Estimates, from a fitted model

Columns: ML-estimated atomic volume Ω [Å³]; ML-estimated thermal conductivity [W/(m K)]; ML-estimated Debye temperature [kelvin]; ML-estimated heat of formation [eV per atom]
TeH4O2I3, 21.6 1.00 138 -0.56
Na3W2, 26.7 18.9 184 0.33
C14H16CaO2P2Se4, 13.17 2.21 223 -0.14
B2H2PbS2N2Cl2, 17.25 1.22 205 -0.71
H4C6ClNO (I41/a), 11.18 2.14 260 -0.08
Ce0.92Eu0.08O1.925, 13.46 7.9 439 -3.79
Sm4Cr4O11, 11.45 4.13 513 -3.16
CaCoTi3O8(OH), 10.22 2.14 589 -2.82
GaH2C2F3N, 10.81 2.42 319 -1.19
Lu7Ni2S2, 21.9 4.86 221 -0.97
CaNb2, 22.1 20.4 251 0.09
Er2Al6Gd3Ag6Ga3, 19.65 15.6 286 -0.47
K4InBr7, 34.1 0.57 140 -1.74
Ag0.74Ba6Si6.26S16, 25.8 0.84 241 -1.58
Cs3Pt2I5, 43.3 0.490 92.1 -1.06
trigonal CsK2HoP2S8 (P-3m1), 27.5 0.85 207 -1.28
CaSbF7, 16.40 2.66 282 -3.00
triclinic Dy2CoGe4O12 (P-1), 12.85 2.77 416 -2.43
Li4P4H2O13, 11.06 1.94 475 -2.39
SrSn2P2, 25.8 2.94 279 -0.61
PTm, 21.8 9.8 345 -1.74
Na8C3V2O15, 12.22 1.60 418 -2.07
Tl4FeH8O6, 13.39 1.11 177 -0.84
NdCoO2, 13.25 3.58 353 -2.52
SbTeSF11, 16.29 0.70 163 -1.98
monoclinic Zn9Te4Cl6O14 (P21/c), 17.09 1.23 256 -1.49
F6GeSr, 13.19 2.54 292 -3.33
Ag3B6Te10I, 24.8 2.06 184 0.04
YBH3NCl, 13.00 2.95 350 -1.11
NaClC4O8, 13.43 1.96 299 -1.32
Mn4O, 12.31 9.2 426 -0.62
monoclinic Er2CuS2O12 (P21/c), 12.96 2.54 360 -2.24